Surrogate-model predictions

formula & symmetry & system & functional & remark & result \\
\hline
GaN & - & complex formed by the F interstitial and a Sn-for-Ga substitution & ML-predicted hybrid DFT (HSE06) & - & pairing energy for Sn$_{Ga}^{+1}$ + F$_{i}^{-1}$ -> (Sn$_{Ga}$–F$_{i}$)$^{0}$ (energy cost of separating the pair) 0.62 eV \\
ZrHfO$_4$ & No. 7 & complex formed by the Mn interstitial and a Sc-for-Hf substitution, ordered alloy phase & surrogate hybrid DFT (HSE06) & - & pairing energy for neutral defects (energy cost of separating the pair) 3.36 eV \\
β-Ga2O3 & C2/m & vacancy of Ga next to a vacancy of Ga & surrogate hybrid DFT (HSE06) & - & pairing energy for V$_{Ga}^{-3}$ + V$_{Ga}^{-2}$ -> (V$_{Ga}$–V$_{Ga}$)$^{-5}$ (energy cost of separating the pair) -0.99 eV \\
diamond-cubic C & No. 227 & vanadium interstitial migration, -1 charge state & ML-predicted hybrid DFT (HSE06) & - & migration barrier 2.79 eV \\
monoclinic HfO2 & P21/c & Se on O's site next to interstitial C & ML-estimated hybrid DFT (HSE06) & - & pairing energy for Fermi level at the host's own trapped hole's level (energy cost of separating the pair) -4.36 eV \\
corundum Al$_2$O$_3$ & No. 167 & Br interstitial migration, +3 charge state & ML-predicted DFT (r2SCAN) & - & migration barrier 2.81 eV \\
monoclinic ZrO$_2$ & No. 14 & Pt interstitial migration, +1 charge state & estimated DFT (r2SCAN) & - & migration barrier 2.88 eV \\
4H-SiC & P63mc & interstitial Cr next to interstitial N & estimated hybrid DFT (HSE06) & - & pairing energy for Cr$_{i}^{0}$ + N$_{i}^{-1}$ -> (Cr$_{i}$–N$_{i}$)$^{-1}$ (energy cost of separating the pair) 1.65 eV \\
zinc blende BN & - & complex formed by a Fe-for-B substitution and a C-for-B substitution & ML-predicted hybrid DFT (HSE06) & - & pairing energy for E$_F$ at the CBM (energy cost of separating the pair) 0.9 eV \\
ZnGaInO$_4$ & No. 10 & complex formed by a Ti-for-In substitution and a Na-for-Zn substitution, ordered alloy phase & estimated hybrid DFT (HSE06) & - & pairing energy for neutral defects (energy cost of separating the pair) 3.06 eV \\
sinoite (Si$_2$N$_2$O) & - & complex formed by a La-for-Si substitution and a Fe-for-Si substitution & ML-predicted hybrid DFT (HSE06) & shallow levels aren't counted & acceptor level (-1/0) above E$_v$ 1.45 eV \\
CuAu-I ordered InGaAs2 & P-4m2 & Be on Ga's site next to interstitial N, an ordered alloy & ML-predicted hybrid DFT (HSE06) & - & pairing energy for E$_F$ at midgap (energy cost of separating the pair) 0.88 eV \\
low quartz (SiO$_2$) & - & complex formed by the K interstitial and a Re-for-Si substitution & ML-hybrid DFT (HSE06) & - & pairing energy for Re$_{Si}^{+3}$ + K$_{i}^{+1}$ -> (Re$_{Si}$–K$_{i}$)$^{+4}$ (energy cost of separating the pair) -1.87 eV \\
diamond cubic Si & Fd-3m & In on Si's site next to Zn on Si's site & ML-hybrid DFT (HSE06) & shallow levels aren't counted & donor level (0/+1) above E$_v$ 0.01 eV \\
bixbyite In$_2$O$_3$ & No. 206 & complex formed by a Si-for-In substitution and a Be-for-In substitution & ML-hybrid DFT (HSE06) & - & pairing energy for Be$_{In}^{0}$ + Si$_{In}^{+1}$ -> (Be$_{In}$–Si$_{In}$)$^{+1}$ (energy cost of separating the pair) 0.72 eV \\
ZnO & - & complex formed by the N interstitial and the F interstitial & ML-hybrid DFT (HSE06) & - & pairing energy for F$_{i}^{0}$ + N$_{i}^{+2}$ -> (F$_{i}$–N$_{i}$)$^{+2}$ (energy cost of separating the pair) 1.54 eV \\